Approximate values: calculated results with some random noise added.

Checked the approximate r2SCAN impurity energy at the interface relative to the Si interior for a substitutional Mg impurity (Ge or Si site) at the Si0.5Ge0.5-on-Si(110) interface (1.19×10¹⁴ per cm²) (remark: another sort of site lies lower; the alloy is an ordered stand-in) and got about -0.41 eV.
For Sn in place of Ge at the interface of GaAs on Ge(110) (1.46×10¹⁴ per cm²), we find the approximate HSE06 impurity energy at the interface relative to the Ge interior to be -0.04 eV.
Result for Tl incorporated on Ge or Si sites at the boundary between the Ge layer and the underlying Si(110) (0.8×10¹⁴ per cm²), approximate r2SCAN level, impurity energy at the interface relative to the Ge interior: -0.01 eV.
The approximate HSE06 functional places the ΔE_seg (GaN bulk → interface) for Si in place of Al or Ga at the interface of AlN on GaN(0001) (2.85×10¹⁴ per cm²) at 0.2 eV.
The approximate HSE06 data give the ΔE_seg (Si0.5Ge0.5 bulk → interface) for a substitutional Pb impurity (Ge or Si site) at the Si0.5Ge0.5-on-Si(001) interface (1.69×10¹⁴ per cm²) (remark: the alloy is an ordered stand-in) as about 0.04 eV.
Approximate r2SCAN impurity energy at the interface relative to the Si interior for N incorporated on Ge or Si sites at the boundary between the Ge layer and the underlying Si(111) (1.95×10¹⁴ per cm²) (remark: another sort of site lies lower): about -0.12 eV.
